Estimates for ideal, clean interfaces

the Ni(111)/FeAl6(100) interface was studied in surrogate r²SCAN+rVV10, where its interfacial work of separation equals 3.6 J/m2.

Within surrogate r²SCAN+rVV10, the YCu5(11-21)/TlCl(110) interface (remark: this method failed a lab check: work of separation) is found to have an interfacial work of separation of 1.2 J/m2.